Q: What does ML-HSE06+SOC give for Si0.25Ge0.65625Sn0.09375/Al0.8125Ga0.1875As0.125P0.875 on GaAs(001) (remark: this method failed a lab check)?
A: The Ec(Al0.8125Ga0.1875As0.125P0.875) - Ec(Si0.25Ge0.65625Sn0.09375) is -0.31 eV.

Q: What does ML-r²SCAN give for orthorhombic Ag2SnGeSe4 [Pmn21] (at 300 K)?
A: The isotopically pure κph is 0.50 W/m·K.

Q: What does ML-r²SCAN+rVV10 with HSE06 band edges give for P63/mmc MoTe2(0001) on Fd-3m C(111), fit 3?
A: The Ev(MoTe2) - Ev(C) is 1.01 eV.

Task: estimate the ML-r²SCAN+rVV10 result for trigonal MnTeSe(10-13) surface [P3m1].
Answer: work function 5.22 eV